Crystal	Symmetry	Theory	Reflectivity below the band gap
barium titanium oxide Ba₂TiO₄	I4/mmm, #139	ML-HSE06	0.128
BaAu2GeTe4	I222	ML-HSE06	0.250
LaAsS₃	P2₁/c, #14	ML-r2SCAN	0.196
ordered Mg₀.₅Cd₀.₅Te	P-4m2, #115	ML-r²SCAN and r²SCAN+rVV10	0.178